The numbers that follow are not calculations or measurements: all are machine-learned estimates of what the specified method would give. Some random noise has been added.

The surrogate r2SCAN+rVV10 value of the relaxed work of separation for Cu3Au(111)/rock salt-type MgO(001) with S at 6.8 atoms per nm² between film and substrate (remark: this method failed a lab check: a work of adhesion's change between two substrates) is about 0.6 J/m2.
Here the relaxed interfacial work of separation for LaScO3(100) (orthorhombic perovskite structure) coated with AgMg(110), with 5.5 Cl atoms per square nanometre at the boundary (remark: this method failed a lab check: a work of adhesion's change between two substrates) is given by surrogate r2SCAN+rVV10 as 1.0 J/m2.
Estimated work of separation (relaxed, with the impurity staying on whichever surface gives the lower energy) for CrB-type TaB(111) covered first with 2.0e14 H atoms per square centimetre and then with La(111) (remark: not checked against measurements) (surrogate r2SCAN): 2.8 J/m².
At the surrogate r2SCAN level, the film-substrate work of separation (including relaxation, with the impurity remaining on the surface where it is more stable) for K(110) deposited over a sheet density of 1.0e15 S atoms per cm² on Hf-ended HfB2(0001) (aluminium diboride structure) (remark: not checked against measurements) is 1.0 J/m².
The surrogate r2SCAN+rVV10 value of the work of adhesion (energy per area to part the interface into relaxed surfaces, leaving the impurity where the energy is lower) for Au(001)/YF3(111) (β-YF3 structure) with Cr at 11.8 atoms per nm² between film and substrate (remark: this method failed a lab check: a work of adhesion's change between two substrates) is about 1.1 J/m².
What does surrogate r2SCAN give for the work of separation (relaxed, with the impurity staying on whichever surface gives the lower energy) of Ta(110) bonded to bixbyite-type Sc2O3(110) with 5.9e14 atoms/cm² of Cl in between (remark: not checked against measurements)? about 0.2 J/m2.
With the surrogate r2SCAN functional, the work of separation after relaxation for the Cu(111)/TiO2-ended SrTiO3(001) (cubic perovskite structure) boundary decorated with 11.9 Ti atoms per square nanometre (remark: not checked against measurements) works out to about 2.9 J/m2.
System: Sn(100) deposited over 10.5 Si atoms per square nanometre on MnP-type PtSi(111) (remark: this method has passed no lab check, and failed one on pairs that react); functional: surrogate r2SCAN+rVV10; work of separation (relaxed separated slabs minus the joined interface, per unit area, with the impurity on its preferred side): 1.2 J/m².
Surrogate r2SCAN puts the relaxed separation energy per unit area for In(101)/ζ-Fe2N-type Mo2C(111) with 0.60 ML of Mn between film and substrate (remark: not checked against measurements) at 2.84 J/m2.
The surrogate r2SCAN work of separation for Bi(0001)/Al-ended V2AlC(0001) (211 MAX structure) with Cr at 0.43 monolayer coverage between film and substrate (remark: not checked against measurements) is 0.7 J/m2.
Checked the surrogate r2SCAN relaxed work of separation for Pb(111)/NbB(010) (CrB structure) with 3.2 atoms/nm² of O between film and substrate (remark: not checked against measurements) and got 1.36 J/m².
In the surrogate r2SCAN description of the Cu(111)/MgF2(100) (rutile structure) interface with H at an areal density of 10.7 nm^-2 (remark: not checked against measurements), the interfacial work of separation is 0.2 J/m².
Using surrogate r2SCAN, we find that the work of separation for the NiAl(110)/olivine-type BeAl2O4(100) interface after the addition of 1.0e15 atoms/cm² of S (remark: not checked against measurements) is about 0.52 J/m2.
Our surrogate r2SCAN estimate of the work of separation after relaxation for Sr(001) on Ti-ended aluminium diboride-type TiB2(0001) with 11.7 N atoms per square nanometre between them (remark: not checked against measurements) is 2.6 J/m2.
